Crystal & Space group & Case & Theory & Result \\
\hline
Nb$_{4}$TaC$_{5}$ & R$\bar{3}$m & (01$\bar{1}$8) face & ML-RPBE & ΔE_H (RPBE) 0.15 eV \\
Sc$_{5}$Ge$_{4}$ & Cmce & (100) face & ML-RPBE & ΔE_H (RPBE) -0.53 eV \\
Pd$_{2}$Sc & I4/mmm & (001) face & ML-r2SCAN & r²SCAN adsorption energy of H -0.45 eV \\
C$_{3}$Se$_{2}$ & R32 & (10$\bar{1}$1) face & ML-RPBE & OOH adsorption energy (RPBE) 4.21 eV \\